Surrogate-model predictions

1. Nb$_{3}$B$_{4}$ (001)/Th (110) interface: ML-r²SCAN+rVV10 W$_{sep}$ 3.32 J/m^2
2. Al (111)/InBi (102) interface: ML-r²SCAN+rVV10 W$_{sep}$ 0.74 J/m^2